Every entry in this file is a machine-learned estimate of what the listed functional would return, not a calculated or measured result. Some random noise has been added.

If you need the complex binding energy (positive if bound) for neutral pair from neutral constituents for a substitutional S atom neighboring interstitial Co in α-Ge, ML-predicted HSE06 gives about 1.4 eV.
For the binding energy (positive if they attract) (between neutral defects) for Br on Ge's site next to interstitial vanadium in diamond-cubic Ge (Fd-3m), the ML-predicted HSE06 value is about 2.6 eV.
Method: ML-predicted HSE06; property: binding energy (isolated defects minus complex) for neutral pair from neutral constituents; structure: a pair made of a substitutional Sc atom and a substitutional Fe atom in silicon-I; value: 1.8 eV.
For a palladium–lanthanum defect pair (Pd$_{Si}$–La$_{Si}$) in Si, we find the ML-predicted HSE06 binding energy (neutral pair from neutral constituents, > 0 is attractive) to be 2.21 eV.
